# Values estimated by a neural network for possibly hypothetical materials (not calculations)

Formula & Symmetry & System & Method & Remark & Result \\
\hline
Ca3In2P4 & #52 & - & ML-r2SCAN & - & double refraction 0.124 \\
ZnNiF6 & #2 & - & ML-r2SCAN+U+rVV10 and HSE06 & - & index of refraction (n) 1.81 \\
Sr3Sc4Si4 & Immm & - & ML-r2SCAN & - & cell volume per atom 25.4 Å3/atom \\
AgBSe2 & #122 & - & ML-r2SCAN & - & largest energy harvesting figure of merit e_31,f²/ε 2.42 GPa \\
CrPF10 & #14 & - & ML-r2SCAN+U+rVV10 & - & pressure coefficient of the band gap dE_g/dP -1 meV/GPa \\
Al5Ga3B2As6P4 & P-1 & interstitial Ga, in the growth that favours it most & ML-r2SCAN+rVV10 with HSE06 band edges & further charges may be stable & formation energy at the VBM for charge state +2 1.52 eV \\
Zn3In7 & #229 & - & ML-r2SCAN & - & ZPVE 15.1 meV per atom \\
LaTiIr2Ge & #119 & - & ML-r2SCAN & - & Young's modulus E 74 GPa \\